{"formula": "InSe", "sg": "C2/m", "case": "substitutional oxygen impurity at the selenium site, in the growth that favours it most", "xc": "ML-r2SCAN+rVV10 with HSE06 band edges", "remark": "further charges may be stable", "formation energy with Fermi level in mid gap [eV]": 0.73}
{"formula": "Ag2SiTe2Se", "sg": "Cmc21", "case": "selenium antisite on the tellurium site, in the growth that favours it most", "xc": "ML-r2SCAN+rVV10 with HSE06 band edges", "remark": "further charges may be stable", "formation energy with Fermi level in mid gap [eV]": -0.01}
{"formula": "ScN", "sg": "Fm-3m", "case": "S on N's site, in the growth that favours it most", "xc": "ML-r2SCAN with HSE06 band edges", "remark": "further charges may be stable", "formation energy with Fermi level in mid gap [eV]": 0.55}
{"formula": "Pb5ZnO6", "sg": "C2/m", "case": "Cl on O's site, in the growth that favours it most", "xc": "ML-r2SCAN with HSE06 band edges", "remark": "further charges may be stable", "formation energy with Fermi level in mid gap [eV]": 0.97}
{"formula": "CdCu2GeSe2S2", "sg": "C2", "case": "copper antisite on the cadmium site", "xc": "an ML model of the study of a defect (r2SCAN, against HSE06's band edges)", "remark": "further charges may be stable", "defect's formation energy in mid-gap, under the growth that favours it [eV]": 0.22}
{"formula": "K2TeO3", "sg": "P-3", "case": "substitutional barium impurity at the potassium site, in the growth that favours it most", "xc": "ML-r2SCAN with HSE06 band edges", "remark": "further charges may be stable", "formation energy with Fermi level in mid gap [eV]": 0.13}
{"formula": "MgS", "sg": "F-43m", "case": "interstitial Cl", "xc": "an ML model of the study of a defect (r2SCAN, against HSE06's band edges)", "remark": "further charges may be stable", "defect's formation energy in mid-gap, under the growth that favours it [eV]": 2.25}
{"formula": "Sr6Sc3InGaB3O18", "sg": "R-3", "case": "O vacancy, in the growth that favours it most", "xc": "ML-r2SCAN with HSE06 band edges", "remark": "further charges may be stable", "formation energy with Fermi level in mid gap [eV]": 2.04}
{"formula": "SiS2", "sg": "P21/c", "case": "interstitial hydrogen atom, in the growth that favours it most", "xc": "ML-r2SCAN with HSE06 band edges", "remark": "further charges may be stable", "formation energy with Fermi level in mid gap [eV]": 1.68}
{"formula": "ordered Sb2Se2.625S0.375", "sg": "P-1", "case": "substitutional phosphorus impurity at the selenium site", "xc": "an ML model of the study of a defect (r2SCAN+rVV10, against HSE06's band edges)", "remark": "further charges may be stable", "defect's formation energy in mid-gap, under the growth that favours it [eV]": 0.64}
{"formula": "kesterite-type SnMgCu2Se4", "case": "substitutional scandium impurity at the magnesium site, in the growth that favours it most", "xc": "ML-r2SCAN with HSE06 band edges", "remark": "further charges may be stable", "formation energy with Fermi level in mid gap [eV]": 0.68}
{"formula": "Ba2Sc2B4O11", "sg": "C2/c", "case": "substitutional magnesium impurity at the scandium site, in the growth that favours it most", "xc": "ML-r2SCAN with HSE06 band edges", "remark": "further charges may be stable", "formation energy with Fermi level in mid gap [eV]": -0.21}